Estimates for ideal, clean interfaces

{"compound": "PdCoO2(0001)/CaCO3(0001) junction", "method": "surrogate r2SCAN+rVV10", "remark": "this method failed a lab check: work of separation", "work of interfacial separation [J m-2]": 1.11}
{"compound": "MgO2H2(0001)/Si2N2O(100) junction", "method": "surrogate r2SCAN+rVV10", "work of interfacial separation [J m-2]": 1}
{"compound": "BaCu2S2(001)/InGaSb2(100) [zincblende (110)] junction", "method": "surrogate r2SCAN+rVV10", "work of interfacial separation [J m-2]": 0.79}
{"compound": "cubic CdS(111)B/cubic CdSe(111)A junction", "method": "surrogate r2SCAN+rVV10", "work of interfacial separation [J m-2]": 1.67}
{"compound": "I4/mmm TiAl3(112) on Cmcm ZrSi(001)", "method": "surrogate r2SCAN+rVV10", "work of interfacial separation [J m-2]": 2.88}
{"compound": "Fm-3m Rb2PbCl6(111) on R-3m KDyS2(0001)", "method": "surrogate r2SCAN+rVV10", "work of interfacial separation [J m-2]": 0.52}
{"compound": "Cu3Au(111) on SrVO3(110) (cubic perovskite structure)", "method": "surrogate r2SCAN+rVV10", "remark": "this method has passed no lab check, and failed one on pairs that react", "work of separation (WoS) [J m-2]": 0.98}
{"compound": "Th3N4(0001)/cubic C(111) junction", "method": "surrogate r2SCAN+rVV10", "work of interfacial separation [J m-2]": 3.32}